# A fitted model's guesses for real and hypothetical materials (not calculations)

Y₂C contact on GaAs(001) by ML-r²SCAN with HSE06 band edges (remark: this method failed a lab check) -> Φ_Bn 0.2 eV